Formula  Space group  Theory  Remark  E_g^dir − E_g (DD-r2SCANH) [eV]
Cu2PtGeS4  Pc  ML-DD-r2SCANH with spin-orbit coupling  -  0.06
CsHf4Li12Na3O16  I4/m, tetragonal  ML-DD-r2SCANH with spin-orbit coupling  -  0.08
O6Pt2Si  P-31m, trigonal  ML-DD-r2SCANH with spin-orbit coupling  -  0.08
MgTiPa2O8  Immm  ML-DD-r2SCANH with spin-orbit coupling  -  0.04
Mg2N4SiTh  P3121, trigonal  ML-DD-r2SCANH with spin-orbit coupling  -  0.09
AsGeO6Sm  P21/m, monoclinic  ML-DD-r2SCANH with spin-orbit coupling  4f levels left out  0.03
CuNi2PN4  Pmn21  ML-DD-r2SCANH with spin-orbit coupling  -  0.16
Ge3O18Pb4RuV5  Pnnn, orthorhombic  ML-DD-r2SCANH with spin-orbit coupling  -  0.04
As2O6Se  P21212, orthorhombic  ML-DD-r2SCANH with spin-orbit coupling  -  0.10
PS10TaV  P21212, orthorhombic  ML-DD-r2SCANH with spin-orbit coupling  -  0.04
MoO7Pr3  P212121, orthorhombic  ML-DD-r2SCANH with spin-orbit coupling  4f levels left out  0.05
FeGa2Ni6Os3  C2, monoclinic  ML-DD-r2SCANH with spin-orbit coupling  -  0.10